Estimates, from a fitted model

For each compound: ML-estimated energy gap [eV]; ML-estimated Young modulus [GPa]; ML-estimated thermal conductivity k [W m⁻¹ K⁻¹]; ML-estimated bulk modulus [GPa]
Fe2Ba2Se5 (P2_1) = 0.38 44 1.0 37.5
InH3 = 3.85 29 4.8 16.4
CoTbO2 = 1.62 150 4.5 129
Ba3Sn1.03Bi1.97Se8 (Pnma) = 0.84 49 0.41 38.9
Ca2Al1.01Mn0.99O5 (Imma) = 1.91 160 4.3 137
YKO2 = 6.05 140 6.6 85
C6P = 2.76 200 77 95
Na0.7Ag0.3In5S8 = 2.07 54 1.7 62
Li2Mg0.8Cd1.2S3 = 3.46 57 2.5 47.5
Sc0.01Bi1.99PdO4 = 1.27 58 2.4 53
Hf0.03Zn0.97O = 3.33 120 19 141
Rb2Mn2SbAs3 = 0.60 38 1.9 25.5
In30.4Ga1.6Ir6S21 = 1.48 71 1.5 62
Ag0.95Tl0.05GaS2 = 2.62 55 1.0 64
Zn4STe3 (Pmn2_1) = 2.29 68 3.6 60
ZnHgO2 = 2.40 60 4.1 83
Rb6MgCd3Mo2O16 = 3.19 58 1.2 47.9
CdCe2S4 = 2.22 69 1.6 68
NdRbGeO4 = 5.25 90 2.0 78
YbP2BiO8 = 3.50 120 2.7 91
SrLiNdO3 (P21/c) = 5.22 140 1.9 98
Al(BrO3)3 = 5.26 47 2.3 26.4
NiOsSb6 = 0.26 120 3.2 91
KSiInS4 = 3.39 30 1.2 22.3
KAs2Br3O13 = 4.23 42 1.7 25.8
Zn8Y4S15 = 2.83 80 2.2 62
Rb2Ba0.3Fe0.7Nb2Se11 = 1.15 27 0.75 19.6
BiLi3P2O8 = 4.24 90 1.7 67
Cs2Zr0.992B0.008F6 = 8.81 27 1.2 19.6
SrK2O4 = 3.86 49 1.5 41.4
Cs3N = 1.02 10 0.77 10.3
Ca7Mg3Mo3O21Se = 2.90 160 2.2 122